| formula | theory | remark | unrelaxed W_sep [J/m²] |
|---|---|---|---|
| crystalline AlRu–SiO2 interface | ML-r2SCAN | a learned potential made the glass | 1.1 |
| W3N–ZrO2 interface | ML-r2SCAN | a learned potential made the glass | 2.7 |
| Al3Au on amorphous Al2O3 | ML-r2SCAN | a learned potential made the glass | 1.8 |
| crystalline Ti3AlN4 on amorphous ZrO2 with 2 O/nm² between them | ML-r2SCAN | a learned potential made the glass | 4.0 |